Approximate values from a learned model for materials that may not exist (not calculations)

[ML-HSE06 hybrid DFT] YWBiO₆ (P2/c): predicted least direct gap = 3.57 eV
[ML-r2SCANh] Na₉Ca₂Ti₃Zn₆Cr₉S₃₂ (Cmm2): predicted least direct gap = 1.71 eV
[ML-r2SCAN meta-GGA] Li₂Ca₂MgSn₂Te₆ (R-3m): predicted least direct gap = 1.37 eV
[ML-r2SCAN meta-GGA] CdZn₃Al₄Ge₄N₁₂ (P1): predicted least direct gap = 2.69 eV
[ML-r2SCAN+U] CaNiN₄O₁₂ (C2/c): predicted least direct gap = 3.69 eV
[ML-HSE06 hybrid DFT] KNaCeCl₆ (P-31c): predicted least direct gap = 3.29 eV
[ML-r2SCAN+rVV10] C21H12F3TeO3 (P-1): predicted least direct gap = 1.55 eV
[ML-r2SCAN+rVV10] FeHBrF (Pm): predicted least direct gap = 1.20 eV
[ML-r2SCAN+U+rVV10] Li₂HfWO₆ (R3): predicted least direct gap = 3.81 eV
[ML-r2SCAN meta-GGA] RbBiW2O8 (P21/c): predicted least direct gap = 3.37 eV
[ML-r2SCAN meta-GGA] RaCs₂GeTe₄ (I-42m): predicted least direct gap = 1.17 eV
[ML-HSE06 hybrid DFT] Ba2MgOF6 (Cc): predicted least direct gap = 5.04 eV
[ML-r2SCAN+rVV10] K₅SnTaSb₄ (Cc): predicted least direct gap = 1.23 eV
[ML-r2SCAN meta-GGA] Cs₅CaBiIrO₄ (P2₁2₁2₁): predicted least direct gap = 0.65 eV
[ML-r2SCAN+rVV10] As₃O₇F (Cmmm): predicted least direct gap = 0.96 eV
[ML-r2SCAN meta-GGA] Mg₄TeSe₃ (R3m): predicted least direct gap = 2.05 eV
[ML-HSE06 hybrid DFT] NaGaTe₂ (Pna2₁): predicted least direct gap = 2.42 eV
[ML-HSE06 hybrid DFT] AgRhGeO₄ (Imma): predicted least direct gap = 2.56 eV
[ML-r2SCAN meta-GGA] Cs₃LuV₂O₈ (P-3m1): predicted least direct gap = 3.91 eV
[ML-r2SCAN+rVV10] CuZn₂AlSe₄ (I-42m): predicted least direct gap = 1.46 eV
[ML-HSE06 hybrid DFT] RbLuZnS₃ (Cmcm): predicted least direct gap = 3.80 eV
[ML-HSE06 hybrid DFT] C₁₁H₁₆Cl₂N₂OPd (C2): predicted least direct gap = 3.91 eV
[ML-r2SCAN meta-GGA] Ca₂Ir₃O₈ (C2/m): predicted least direct gap = 0.23 eV
[ML-r2SCAN meta-GGA] Fe₄CoO₇ (C2/m): predicted least direct gap = 0.85 eV
[ML-r2SCAN+U] ZrTi₂GaFeO₇ (P-1): predicted least direct gap = 1.08 eV
[ML-HSE06 hybrid DFT] LiCaGdF₆ (P3): predicted least direct gap = 9.19 eV
[ML-r2SCAN+rVV10] Na2CdHBr5 (Cmc21): predicted least direct gap = 3.35 eV
[ML-r2SCAN meta-GGA] PbPO₃ (P2₁/m): predicted least direct gap = 3.44 eV
[ML-r2SCAN+U] SrFe(SeO₃)₂ (Pnma): predicted least direct gap = 2.99 eV
[ML-r2SCAN meta-GGA] Sn₂Sb₂O₇ (P4₁2₁2): predicted least direct gap = 2.73 eV
[ML-r2SCAN+rVV10] Sr₄SbPO (I4mm): predicted least direct gap = 1.54 eV
[ML-PBE0] CuTaO3 (C2/m): predicted least direct gap = 3.69 eV